{"formula": "Ca4 H2 O5(01-12) slab", "sg": "P-3m1", "xc": "ML-r²SCAN+rVV10", "specific surface energy [J/m^2]": 0.82}
{"formula": "amorphous Al-Hf-Nb-O (cation ratio Al:Hf:Nb = 36:34:30)", "xc": "ML-r²SCAN+rVV10", "remark": "a learned potential made the glass", "elastic modulus (E) [GPa]": 124}
{"formula": "Ag2 Ge1 Si1 Te4", "sg": "Fmm2", "xc": "ML-r²SCAN+rVV10", "predicted bandgap [eV]": 0.20}
{"formula": "nickel-cobalt-phosphorus glass (54 at.% Ni, 20 at.% Co and 26 at.% P)", "xc": "ML-r2SCAN meta-GGA", "remark": "a learned potential made the glass", "mass per unit volume [g/cm^3]": 7.86}